Machine-learning estimates (not first-principles results)

compound	space group	system	functional	remark	result
Ca₂ZnN₂(110)	I4/mmm	from the bulk band edges	ML-HSE06	-	valence band maximum below the vacuum level 4.1 eV
Rb3Cu3P2	P21/m	-	ML-r2SCAN+rVV10	-	effective mass of electrons 0.4 m_e
a-B₀.₅₁Si₀.₃₄Al₀.₁₅O₁.₆₇	-	-	ML-r2SCAN with HSE06's shift	a learned potential made the glass; this method failed a lab check	estimated Tauc gap energy E_T 7.6 eV
HgMg2Se3	Imm2	-	ML-r2SCAN+rVV10	-	shear modulus G 16 GPa
a-Te₀.₄₅Se₀.₂₇Ge₀.₁₇Si₀.₁₁	-	-	an ML model of a learned potential	-	density 4.5 g/cm3
amorphous La54Se46	-	-	ML-r2SCAN+D3	a learned potential made the glass	E_form -1.9 eV atom⁻¹
MnZr3Se6	R-3	-	ML-r2SCAN	-	ΔH_f -1.5 eV atom⁻¹
Ba3InSn2O9	P-3m1	-	ML-r2SCAN	-	estimated E_g 0.0 eV